Estimates, from a fitted model

# ML-estimated thermal conductivity κ [W/(m K)]; ML-estimated volume per atom [Å^3]; ML-estimated linear thermal expansion coefficient [10⁻⁶/K]
cubic Zr₀.₇₈Ti₀.₂₂CoSb (F4̄3m) is 12 18.24 9
MnSbTe is 2.5 26.0 15
Y5Ge1.47Sb1.53 is 2.3 26.0 11
KSmTe₂ is 1.8 36.3 19
Cu₃NbS₂.₄₇Se₁.₅₃ is 2.8 21.0 11
BaGa₂GeTe₆ is 0.64 33.2 14
Zn₀.₀₅Mn₂.₉₅O₄ is 4.4 10.84 9
MnTl₉As₃Se₁₁ is 0.33 28.5 22
HoSi₂H₃O₇ is 2.1 10.68 8
Ti₃Ba₄S₁₀ is 0.42 24.1 20
tetragonal CuMnS₂ (I4̄2d) is 5.5 18.62 6.8
V₀.₇₁Mo₀.₂₉O₂ is 4.3 10.29 10
NaBiSO is 1.2 19.52 20
Gd₂.₉₆Hg₀.₀₄Al₅O₁₂ is 7.3 11.05 7.0
BaTi₂S₅ is 0.9 21.7 17
EuZnBi is 1.8 28.9 18
YNiAs is 9 18.12 13
Si₃PtP₄ is 10 17.46 5.5
Y5Ge2N2 is 8 20.0 11
CdH4CN2Br1.8F0.2O is 0.8 14.35 26
GaS₂ is 4.1 22.4 10
Sr₀.₁₇Ba₀.₈₃Si₂ is 5.2 26.8 12
NCl₃ is 1.6 25.0 37
ZnGa₄Ag₂S₈ is 1.4 21.1 7.6
PtBr₂ is 3.8 27.1 24
RbAs₃O₅ is 1.6 17.86 27
Gd₂.₉Pb₀.₁Fe₅O₁₂ is 4.1 12.12 8
Ca₁₄Cd₀.₉Hg₀.₁Bi₁₁ is 1.0 31.5 19
C₆FN₆Na₃S₆Sr₂ is 1.4 19.01 25
SBr₄ is 1.0 32.7 38
CuFPbAsS3 is 0.65 21.2 15
LiLaSn₂O₆ is 3.8 12.42 9